ML-r²SCAN gives Mg₂PdZn (space group P4/mmm, tetragonal) an unscreened plasma frequency of 7.59 eV.
ML-r²SCAN predicts that the (001) face of Cs₄RhO₅ (space group I4, tetragonal) has a surface energy σ of 0.23 J/m².
ML-HSE06 predicts that the (201̄) face of Cs₂U₂S₇ (space group C2/m, monoclinic) (from the bulk band edges) has a valence band maximum below the vacuum level of 5.35 eV.
ML-r2SCAN+rVV10 gives amorphous La₀.₆₃Zr₀.₃₇O₁.₁₄₃N₀.₃₆₁ (remark: a learned potential made the glass) an energy of formation ΔEf of -3.17 eV atom⁻¹.
ML-r²SCAN gives LiMgIrO₄ (space group Imma, orthorhombic) (temperature: 300) an isotope-pure κph at T = 300 K, averaged over directions (BTE, r2SCAN) of 16.1 W/(m K).
ML-RPBE predicts that the (001) face of ZnTa₂O₅ (space group P1, triclinic) has a H adsorption energy (RPBE) of -0.13 eV.
ML-r2SCAN+rVV10 with HSE06 band edges gives hexagonal Na₃Sb(101̄1) on top of orthorhombic BaZnF₄(110) a valence band offset Ev(Na₃Sb) − Ev(BaZnF₄) of 5.09 eV.
ML-r2SCAN with HSE06's shift gives amorphous Si49Ca27W24 oxide (remark: a learned potential made the glass; this method failed a lab check) a predicted Tauc band gap of 4.70 eV.
ML-r2SCAN+rVV10 gives amorphous Ge₃₅Te₁₀Sb₁₅Se₄₀ (remark: a learned potential made the glass) an energy of formation ΔEf of -0.07 eV atom⁻¹.
ML-DD-r2SCANH predicts that BaNa₂CuAg₂W₄O₁₆ (space group P4₂/n, tetragonal) has a predicted bandgap of 4.15 eV.
ML-HSE06+SOC predicts that an In₀.₅Ga₀.₅Sb/In₀.₂₅Al₀.₇₅Sb heterostructure on GaSb(001) (remark: this method failed a lab check) has a valence band offset Ev(In₀.₅Ga₀.₅Sb) − Ev(In₀.₂₅Al₀.₇₅Sb) of 0.39 eV.
ML-r2SCAN on a learned potential's paths gives Li vacancy diffusion in Li₂B₂SeS₃ (space group C2, monoclinic) (ion charge: 1, path: the easiest) an activation energy for migration of 0.44 eV.
ML-r²SCAN gives GaCu₉Ag₂O₁₄ (space group I4̄m2, tetragonal) a shear modulus of elasticity of 46.8 GPa.
ML-r²SCAN predicts that amorphous Al45Si27Y14La14 oxide (remark: a learned potential made the glass) has a predicted bandgap with tail states of 4.37 eV.
ML-r²SCAN gives the (101̄0) face of GdMgNi (space group P6̄2m, hexagonal) a surface energy σ of 1.14 J/m².
ML-r²SCAN gives CaY2Se3 (space group P-3m1) a B0 of 70 GPa.
ML-r2SCAN with HSE06 band edges gives the point defect H_O in Cd₂SrWO₆ (space group R3̄, rhombohedral) (remark: further charges may be stable) a (0/+1) level relative to the valence band maximum of 3.58 eV.
ML-r²SCAN gives Sr₃CaMn₈ (space group P3m1, trigonal) an unscreened plasma frequency of 1.54 eV.
ML-r²SCAN predicts that Sr5CeTiCoPb4 (space group C2) has a B0 of 33.9 GPa.
ML-r2SCAN with hybrid band edges gives an a-Lu₀.₉Ta₀.₁O₁.₆/ML MoSe₂ gate stack (remark: a learned potential made the glass; this method failed a lab check) an electron injection barrier of 2.75 eV.
ML-r2SCAN+rVV10 predicts that amorphous Ba44Fe37Ni19 oxide (remark: a learned potential made the glass) has an energy of formation ΔEf of -2.37 eV atom⁻¹.
ML-r2SCAN+rVV10 predicts that KCu₂AsS₄ (space group I4̄2m, tetragonal) has a hole mass of 0.98 m_0.
ML-r²SCAN predicts that Ca9W2(N3)N9 (space group P-1) has a hole mass of 6.6 m_0.
ML-r²SCAN predicts that Co3RhPt12 (space group R-3m) has a heat of formation of -0.07 eV atom⁻¹.
ML-r2SCAN+rVV10 gives the ML GaTe/ZrC(100) interface a work of separation without relaxation of 0.44 J/m².
ML-r²SCAN gives LaCoTeO₆ (space group P312, trigonal) (temperature: 300) an isotope-pure κph at T = 300 K, averaged over directions (BTE, r2SCAN) of 9.8 W/(m K).
ML-r2SCAN+rVV10 predicts that I4/mmm TiAl3(112) on Pm-3m ErMg(110), fit 4 (remark: this method failed a lab check) has an interface separation energy of 2.47 J/m².
ML-r²SCAN predicts that Rb₂ScTiS₄ (space group Pbca, orthorhombic) has an electron effective mass m* of 2.09 m_0.
ML-r2SCAN with hybrid band edges predicts that amorphous La0.5Si0.5O1.27N0.32 on monolayer MoS2 (remark: a learned potential made the glass; this method failed a lab check) has an electron injection barrier of 3.10 eV.
ML-r2SCAN and r2SCAN+rVV10 predicts that BiCl3 (space group C2/m) has an optical dielectric constant of 3.83.
ML-r2SCAN+rVV10 gives a tetragonal WO₃(001)/hexagonal GaN(0001)A stack (remark: this method failed a lab check) an interface separation energy of 1.84 J/m².
ML-r2SCAN+rVV10 gives the (011) face of Al₁₂Si₅Sb₆Se₅ (space group P2₁, monoclinic) a valence band maximum below the vacuum level of 5.10 eV.